README: all listed values are machine-learned estimates of what the stated method would give and should not be cited as calculations or measurements. Some random noise has been added.

The table lists the ML-estimated DFT-r2SCAN energy of segregation (dopant at the optimal interface site minus dopant in the semiconductor) for a substitutional P atom at the interface of V2B3 on Si (001) (remark: an idealized interface) as -1.3 eV.
Based on ML-estimated DFT-HSE06, the binding energy (positive if they attract) (between neutral defects) for the molybdenum-beryllium pair (Mo_i–Be_Ge) in diamond-cubic Ge (Fd-3m) is estimated at about 1.94 eV.
According to ML-estimated DFT-HSE06, the complex binding energy (neutral defects, positive means attraction) for C on Si's site next to interstitial B in zinc-blende SiGe (F-43m, an ordered alloy) equals about 2.32 eV.
ML-estimated DFT-r2SCAN | a single F interstitial at the boundary between Si (111) and a film of ZrIr3 (relaxed from COD 1523584) (remark: an idealized interface) | best-site segregation energy (interface minus semiconductor interior) | -1.6 eV
The binding energy of the complex (neutral pair from neutral constituents, energy released on pairing) for a F_O-Mo_Sc pair in cubic scandia, according to ML-estimated DFT-HSE06, is 0.6 eV.
In this work, the association energy (energy released on pairing) for neutral pair from neutral constituents for a nitrogen-for-silicon substitution complexed with hydrogen at an interstitial site in zinc-blende Si0.5Ge0.5 (atomically ordered alloy) at the ML-estimated DFT-HSE06 level is 1.7 eV.
The relaxed separation work (lower of the values for leaving the impurity on the film or on the substrate) obtained with ML-estimated r²SCAN+rVV10 for the Y (0001)/δ-MoN-type MoN (10-10) interface after the addition of C at an areal density of 2.3 nm^-2 (remark: this method has passed no lab check, and failed one on pairs that react) is about 2.82 J m⁻².
Q: What is the ML-estimated DFT-r2SCAN dopant segregation energy (positive if the dopant prefers the semiconductor interior to every interface site) for an extra Ni atom between lattice sites at the boundary between Si (001) and a film of amorphous Lu0.8Ti0.2O1.6 (remark: an idealized interface; a learned potential made the glass)? A: -0.1 eV.
ML-estimated r²SCAN+rVV10 predicts the work of separation (relaxed separated slabs minus the joined interface, per unit area, with the impurity on its preferred side) for In (101) in contact with anti-CdI2-type Ta2C (0001) across an interface containing 0.88 ML of Mn (remark: this method has passed no lab check, and failed one on pairs that react) to be 3.4 J m⁻².
Entry for a single Ni interstitial at an interface site in the LaZn4/Si (001) stack (remark: an idealized interface): ML-estimated DFT-r2SCAN segregation energy (best interface site versus semiconductor bulk, negative values favour pile-up) = -2.0 eV.
For the segregation energy (minimum dopant energy over interface sites minus its energy within the semiconductor) for a single C atom replacing Si located at the Si (110)/PdSn4 boundary (remark: an idealized interface), the ML-estimated DFT-r2SCAN value is about -0.7 eV.
We consider Ga on the Te sublattice paired with a single Sc adatom at nearest-neighbour distance in single-layer MoTe2, for which the ML-estimated DFT-HSE06 neutral binding energy (referenced to the two isolated neutral defects, positive if pairing is favoured) is 1.1 eV.
Our ML-estimated DFT-r2SCAN estimate of the relaxed adhesion energy (work per area to split the interface, minimized over which surface keeps the impurity) for Cr (110) on N-terminated TaN (11-21) (ε-TaN type) with 12.9 atoms/nm² of N where the two meet (remark: not checked against measurements) is about 1.48 J m⁻².
In the ML-estimated DFT-HSE06 description of a vacancy whose nearest neighbours include two Sn and one Te in diamond cubic Si (Fd-3m, #227), the overall cluster binding energy (all species neutral, positive when more stable than the fully separated parts) is about 4.73 eV.
